Estimates for ideal, clean interfaces

Formula	Functional	Remark	Work of separation [J/m²]
cubic Pt (111) covered by tetragonal NbPd3 (101)	ML-estimated r2SCAN+rVV10	-	5.4
tetragonal BaS3 (001) covered by cubic TmAu (100)	ML-estimated r2SCAN+rVV10	this method failed a lab check: work of separation	3.3